ML estimates for materials that may not exist.

Crystal & Space group & Theory & Result \\
\hline
HgMnSSe & No. 160 & ML-DFT-HSE06 & optical dielectric constant 7.04 \\
Ba3NdMg3FeO9 & No. 19 & ML-DFT-r2SCAN & optical dielectric constant 3.92 \\
ordered Ba0.6Ca0.4In2S4 & No. 9 & ML-DFT-r2SCAN & optical dielectric constant 5.37 \\
MgZn2S3 & No. 150 & ML-DFT-HSE06 & optical dielectric constant 4.68 \\
GaVMoO7 & No. 2 & ML-r2SCAN+U & optical dielectric constant 4.05 \\
Mg6PdO8 & No. 225 & ML-DFT-HSE06 & optical dielectric constant 3.45 \\
BeIn2SnP4 & No. 121 & ML-DFT-r2SCAN & r2SCAN high-frequency relative permittivity 9.9 \\
Ca2(SeO4)(TeO3) & P21 & ML-DFT-HSE06 & optical dielectric constant 2.97 \\
CsTlH2SeS & P-1 & ML-DFT-HSE06 & optical dielectric constant 4.16 \\
rubidium perchlorate (RbClO4) & No. 141 & ML-r2SCAN and r2SCAN+rVV10 & optical dielectric constant 2.17 \\
scandium oxide fluoride (ScOF) & No. 84 & ML-DFT-r2SCAN & r2SCAN high-frequency relative permittivity 3.42 \\
CaLaFeMoS6 & Pc & ML-DFT-HSE06 & optical dielectric constant 9.9 \\
NaLi2Ba4AgB4S12 & No. 4 & ML-DFT-HSE06 & optical dielectric constant 4.17 \\
KPbCl3 & No. 139 & ML-DFT-HSE06 & optical dielectric constant 3.31 \\
Tl2NiF6 & No. 216 & ML-DFT-r2SCAN & r2SCAN high-frequency relative permittivity 3.50 \\
Li2GaAlSe2S2 & C2 & ML-DFT-r2SCAN & optical dielectric constant 4.57 \\
Cs2CoSiO4 & Cmc21 & ML-HSE06, on the structure from r2SCAN & optical dielectric constant 2.87 \\
Y2NiCoO6 & No. 57 & ML-r2SCAN+U and HSE06 & optical dielectric constant 7.27 \\
cobalt(III) phosphate (CoPO4) & No. 63 & ML-DFT-HSE06 & optical dielectric constant 4.21 \\
RaSr2PbTe4 & No. 65 & ML-HSE06, on the structure from r2SCAN+rVV10 & ε∞ (HSE06) 6.83 \\
CoAl5(BO3)6 & P-3 & ML-DFT-r2SCAN & r2SCAN high-frequency relative permittivity 3.56 \\
Hf4Cr7SnGe4Se24 & No. 1 & ML-r2SCANh & optical dielectric constant 10.3 \\
Ga(HCO2)3 & No. 167 & ML-r2SCAN and r2SCAN+rVV10 & optical dielectric constant 2.59 \\
CaSb3RhS7 & P1 & ML-r2SCAN and HSE06 & optical dielectric constant 8.8 \\
Ba2SnSe3F2 & Pnma & ML-DFT-HSE06 & optical dielectric constant 4.55 \\
LuFeO3 & No. 62 & ML-DFT-r2SCAN & optical dielectric constant 5.73 \\
C14H14BrN & No. 2 & ML-DFT-r2SCAN & optical dielectric constant 2.96 \\
caesium metagermanate (Cs2GeO3) & No. 19 & ML-DFT-r2SCAN & r2SCAN high-frequency relative permittivity 2.90 \\
BaZn3SeF6 & No. 88 & ML-DFT-r2SCAN & optical dielectric constant 2.99 \\
BaHg2ClF5 & No. 119 & ML-DFT-r2SCAN & optical dielectric constant 3.13 \\
PbBi2O4 & No. 166 & ML-r2SCAN and HSE06 & optical dielectric constant 5.57 \\
KScS2 & No. 194 & ML-DFT-HSE06 & optical dielectric constant 4.87 \\